About these data: all values are estimated by a machine-learned model of the named method and are neither calculated nor measured. Some random noise has been added.

Method: surrogate r²SCAN+rVV10; property: work of separation after relaxation; structure: an overlayer of Co (0001) on rock salt-structured TiC (110) with Mn at an areal density of 11.4 nm^-2 at the buried interface (remark: this method has passed no lab check, and failed one on pairs that react); value: 3.91 J/m^2.
With surrogate DFT-r2SCAN, the interfacial work of separation (both surfaces relaxed, impurity retained by the one that binds it more strongly) for Nb (110)/Ti-terminated 211 MAX-structured Ti2AlN (0001) with 2.6 B atoms per square nanometre between film and substrate (remark: not checked against measurements) is 5.0 J/m^2.
With the surrogate DFT-r2SCAN functional, the relaxed separation work (lower of the values for leaving the impurity on the film or on the substrate) for W5Si3-structured Mo5Si3 (101) covered first with 1.2e15 atoms/cm² of N and then with Ag (111) (remark: not checked against measurements) works out to 1.1 J/m^2.
The predicted work of separation (relaxed, with the impurity staying on whichever surface gives the lower energy) for a film of Ag (001) on HfO2 (210) (polar orthorhombic hafnia type) with Al at a coverage of 0.57 ML at the interface (remark: this method failed a lab check: a work of adhesion's change between two substrates), using surrogate r²SCAN+rVV10, is about 2.0 J/m^2.
Note that the surrogate DFT-r2SCAN relaxed work of separation for the TiN (001)-on-ZrO2 (100) (polar orthorhombic hafnia type) interface carrying 7.0e14 atoms/cm² of O (remark: not checked against measurements) is about 1.7 J/m^2.
Surrogate DFT-r2SCAN relaxed work of separation for Al (111) deposited over an amount of Cr equivalent to 0.50 ML on rutile-structured MgF2 (110) (remark: not checked against measurements): about 0.47 J/m^2.
The entry for the Sb (0001)/CuAl2-structured W2B (101) interface with 3.9 atoms of Zr per square nanometre (remark: not checked against measurements) records the surrogate DFT-r2SCAN separation energy per unit area (after relaxation, impurity kept on the side that minimizes the energy) as 2.29 J/m^2.
Applied to Co (0001) in contact with TaN-terminated ε-Fe2N-structured Ta2N (-12-11) across an interface containing 6.9 atoms/nm² of Zr (remark: this method has passed no lab check, and failed one on pairs that react), surrogate r²SCAN+rVV10 gives the relaxed separation energy per unit area as about 3.13 J/m^2.
The surrogate DFT-r2SCAN value of the relaxed work of separation (cost per unit area of detaching the film, with the impurity on the more favourable face) for Os (0001) on B-type pentoxide-structured Nb2O5 (111) with Al at 4.0 atoms per nm² where the two meet (remark: not checked against measurements) is 1.76 J/m^2.
Within surrogate DFT-r2SCAN, the relaxed work of adhesion for the NiAl (110)/N-terminated ε-Fe2N-structured Ta2N (-12-11) interface with Mg impurities at 2.9e14 cm⁻² (remark: not checked against measurements) comes to 2.0 J/m^2.
Using surrogate DFT-r2SCAN, we find that the relaxed separation work (lower of the values for leaving the impurity on the film or on the substrate) for RuAl (110)/α-MoB-structured MoB (112) with Cr at 2.6 atoms per nm² between film and substrate (remark: not checked against measurements) is about 3.66 J/m^2.
Entry for the Be (0001)/B-terminated aluminium diboride-structured NbB2 (0001) interface after the addition of P at an areal density of 1.7 nm^-2 (remark: this method has passed no lab check, and failed one on pairs that react): surrogate r²SCAN+rVV10 impurity-modified work of separation = 1.3 J/m^2.
The table lists the surrogate DFT-r2SCAN interfacial work of separation for Au (111) bonded to MnP-structured PdSi (111) with an amount of F equivalent to 1/3 ML in between (remark: not checked against measurements) as 0.8 J/m^2.
The predicted interfacial work of separation for the Co (0001)/Al-terminated 211 MAX-structured V2AlC (0001) boundary decorated with an amount of O equivalent to 0.44 ML (remark: not checked against measurements), using surrogate DFT-r2SCAN, is 2.1 J/m^2.
Based on surrogate r²SCAN+rVV10, the relaxed separation work for Cu (111) on rutile-structured RuO2 (110) with 7.7 C atoms per square nanometre trapped beneath the film (remark: this method has passed no lab check, and failed one on pairs that react) is estimated at about 2.05 J/m^2.
With exchange and correlation described by surrogate r²SCAN+rVV10, the work of separation (relaxed separated slabs minus the joined interface, per unit area, with the impurity on its preferred side) for Hf-terminated orthorhombic perovskite-structured SrHfO3 (101) covered first with C at an areal density of 13.6 nm^-2 and then with TiAl (101) (remark: this method failed a lab check: a work of adhesion's change between two substrates) is 1.0 J/m^2.
For the relaxed work of separation (impurity left on the energetically preferred surface) for BaO-terminated cubic perovskite-structured BaZrO3 (001) coated with Au (111), with F impurities at 1.1e15 cm⁻² at the boundary (remark: not checked against measurements), the surrogate DFT-r2SCAN value is 0.6 J/m^2.
The surrogate r²SCAN+rVV10 value of the relaxed separation energy per unit area for Pt (111) on GeO2 (110) (rutile type) with 5.6e14 atoms/cm² of Cr trapped beneath the film (remark: this method failed a lab check: a work of adhesion's change between two substrates) is 1.7 J/m^2.
